Ta₃Si₂ (tantalum silicide) in I-42m, (101)-oriented surface
functional: ML-r2SCAN meta-GGA
electron work function: 4.30 eV

RbAgSn3 in Cmcm, (010) surface
functional: ML-r2SCAN meta-GGA
electron work function: 2.91 eV